{"compound": "amorphous Al0.6Si0.4O0.38N0.88 on 3C-SiC", "method": "ML-r2SCAN with hybrid band edges", "remark": "a learned potential made the glass; this method failed a lab check", "CBO (Al0.6Si0.4O0.38N0.88 relative to 3C-SiC) [eV]": 2.3}
{"compound": "amorphous Ti0.8Al0.2O1.9 on InGaAs2", "method": "ML-r2SCAN with hybrid band edges", "remark": "a learned potential made the glass; this method failed a lab check", "CBO (Ti0.8Al0.2O1.9 relative to InGaAs2) [eV]": 1.6}
{"compound": "4H-SiC/a-Ti0.6Pr0.4O1.8 interface", "method": "ML-r2SCAN with hybrid band edges", "remark": "a learned potential made the glass; this method failed a lab check; 4f levels left out", "CBO (Ti0.6Pr0.4O1.8 relative to 4H-SiC) [eV]": -0.2}
{"compound": "MoS2 monolayer/a-Hf0.8Zr0.2O2 interface", "method": "ML-r2SCAN with hybrid band edges, after melting in r2SCAN", "remark": "this method failed a lab check", "CBO (Hf0.8Zr0.2O2 relative to MoS2) [eV]": 2.2}
{"compound": "4H-SiC/a-Ho0.8Ta0.2O1.7 interface", "method": "ML-r2SCAN with hybrid band edges", "remark": "a learned potential made the glass; this method failed a lab check; 4f levels left out", "CBO (Ho0.8Ta0.2O1.7 relative to 4H-SiC) [eV]": 0.2}
{"compound": "4H-SiC/a-Dy0.8Si0.2O1.6 interface", "method": "ML-r2SCAN with hybrid band edges", "remark": "a learned potential made the glass; this method failed a lab check; 4f levels left out", "CBO (Dy0.8Si0.2O1.6 relative to 4H-SiC) [eV]": 0.6}
{"compound": "amorphous Mg0.7Si0.3O1.3 on InP", "method": "ML-r2SCAN with hybrid band edges", "remark": "a learned potential made the glass; this method failed a lab check", "CBO (Mg0.7Si0.3O1.3 relative to InP) [eV]": 2.9}
{"compound": "amorphous GaSmO3 on monolayer WS2", "method": "ML-r2SCAN with hybrid band edges", "remark": "a learned potential made the glass; this method failed a lab check; 4f levels left out", "CBO (GaSmO3 relative to WS2) [eV]": 1.9}
{"compound": "InP/a-Nb0.7Si0.3O2.35 interface", "method": "ML-r2SCAN with hybrid band edges", "remark": "a learned potential made the glass; this method failed a lab check", "CBO (Nb0.7Si0.3O2.35 relative to InP) [eV]": 1.5}
{"compound": "MoS2 monolayer/a-Ti0.6Si0.4O2 interface", "method": "ML-r2SCAN with hybrid band edges", "remark": "a learned potential made the glass; this method failed a lab check", "CBO (Ti0.6Si0.4O2 relative to MoS2) [eV]": 1.1}
{"compound": "MoSe2 monolayer/a-Ta0.7La0.3O1.6N0.4 interface", "method": "ML-r2SCAN with hybrid band edges", "remark": "a learned potential made the glass; this method failed a lab check", "CBO (Ta0.7La0.3O1.6N0.4 relative to MoSe2) [eV]": 1.4}
{"compound": "amorphous Lu0.9Zn0.1O1.45 on Si", "method": "ML-r2SCAN with hybrid band edges", "remark": "a learned potential made the glass; this method failed a lab check", "CBO (Lu0.9Zn0.1O1.45 relative to Si) [eV]": 1.4}
{"compound": "MoS2 monolayer/a-Mg0.7Ta0.3O1.45 interface", "method": "ML-r2SCAN with hybrid band edges", "remark": "a learned potential made the glass; this method failed a lab check", "CBO (Mg0.7Ta0.3O1.45 relative to MoS2) [eV]": 2.8}
{"compound": "amorphous Ti0.6Sc0.4O1.8 on monolayer WSe2", "method": "ML-r2SCAN with hybrid band edges", "remark": "a learned potential made the glass; this method failed a lab check", "CBO (Ti0.6Sc0.4O1.8 relative to WSe2) [eV]": 0.3}
{"compound": "MoSe2 monolayer/a-Si0.7Tm0.3O1.13N0.48 interface", "method": "ML-r2SCAN with hybrid band edges", "remark": "a learned potential made the glass; this method failed a lab check; 4f levels left out", "CBO (Si0.7Tm0.3O1.13N0.48 relative to MoSe2) [eV]": 2.1}
{"compound": "4H-SiC/a-Sn0.8Ge0.2S1.71N0.19 interface", "method": "ML-r2SCAN with hybrid band edges", "remark": "a learned potential made the glass; this method failed a lab check", "CBO (Sn0.8Ge0.2S1.71N0.19 relative to 4H-SiC) [eV]": -0.1}